Machine-learning estimates, not calculations

Q: What does ML-HSE06 hybrid DFT give for a Ti(Si)-Be(C) pair in 4H-SiC (P63mc) (remark: shallow levels aren't counted)?
A: The (0/−1) level relative to the valence band maximum is 1.05 eV.

Task: estimate the ML-estimated HSE06 hybrid DFT result for Sn on Zn's site next to interstitial vanadium (V, which isn't a vacancy) in wurtzite ZnO (P63mc) (remark: shallow levels aren't counted).
Answer: (+3/+2) level relative to the valence band maximum 1.57 eV

Q: What does ML-HSE06 hybrid DFT give for a C(Y)-As(Y) pair in cubic Y2O3 (Ia-3) (remark: shallow levels aren't counted)?
A: The (+1/−1) level relative to the valence band maximum is 3.87 eV.

Q: What does surrogate HSE06 hybrid DFT give for Ge on Si's site next to a vacancy of Si in diamond cubic Si (Fd-3m) (remark: shallow levels aren't counted)?
A: The (−1/−2) level relative to the valence band maximum is 1.04 eV.